Estimated by a model fitted to DFT

According to ML-predicted r2SCAN+rVV10, R-3c LaAlO3 (11-20) covered by Pnma YScO3 (100) has a work per unit area to separate the interface into two free surfaces of 3.5 J/m².